Machine-learning estimates, not calculations

estimated r²SCAN+rVV10 gives NiAl(110) on CeO2(110) (fluorite structure) (remark: this method failed a lab check: a work of adhesion's change between two substrates) a work of separation of 1.5 J/m².
estimated r²SCAN+rVV10 predicts that P63/mmc V2GaC(10-10) on P3121 BaZnO2(01-12) (remark: this method failed a lab check: work of separation) has a work of separation of 1.2 J/m².
estimated r²SCAN+rVV10 gives Li(110) on Pt-ended PtCoO2(0001) (delafossite structure) (remark: this method has passed no lab check, and failed one on pairs that react) a work of separation of 3.8 J/m².
estimated r²SCAN+rVV10 predicts that Pm-3m ZrRu(100) on R-3m BaNiF6(10-10) (remark: this method failed a lab check: work of separation) has a work of separation of 5.8 J/m².
estimated r²SCAN+rVV10 gives Fm-3m BaO(100) on R-3 CaSnO3(10-14) a work of separation of 0.7 J/m².
estimated r²SCAN+rVV10 predicts that orthorhombic TlI(001) grown on tetragonal InGaSb$_2$(100) [zincblende (110)] has a work of separation of 0.5 J/m².
estimated r²SCAN+rVV10 predicts that hexagonal Re(0001) grown on rhombohedral Zr$_3$O(0001) has a work of separation of 5 J/m².
estimated r²SCAN+rVV10 predicts that Al(001) bonded to N-terminated MoN(11$\bar{2}$0) (remark: this method has passed no lab check, and failed one on pairs that react) has a work of separation of 2 J/m².
estimated r²SCAN+rVV10 gives Im-3m Na(110) on R-3m CuRhO2(10-14) (remark: this method failed a lab check: work of separation) a work of separation of 2.8 J/m².
estimated r²SCAN+rVV10 gives Pnma TiSi(001) on Cmcm Fe3Al2Si4(010) a work of separation of 2.6 J/m².
estimated r²SCAN+rVV10 gives cubic SrPd$_2$(111) grown on fcc Al(111) a work of separation of 2.5 J/m².
estimated r²SCAN+rVV10 predicts that Pm-3m Ni3Si(100) on I-43d Th3P4(110) (remark: this method failed a lab check: work of separation) has a work of separation of 3.6 J/m².
estimated r²SCAN+rVV10 gives P-6m2 LiPd(10-10) on Ccce AuSn4(001) a work of separation of 2.3 J/m².
estimated r²SCAN+rVV10 predicts that trigonal IrGe$_4$(0001) grown on trigonal Ti$_2$O(01$\bar{1}$1) has a work of separation of 3.2 J/m².
estimated r²SCAN+rVV10 predicts that tetragonal Pd$_4$S(110) grown on monoclinic SrGeO$_3$(11$\bar{1}$) (remark: this method failed a lab check: work of separation) has a work of separation of 1 J/m².
estimated r²SCAN+rVV10 predicts that cubic HoTl(110) grown on wurtzite-derived Zn$_2$PN$_3$(100) (remark: this method failed a lab check: work of separation) has a work of separation of 1.9 J/m².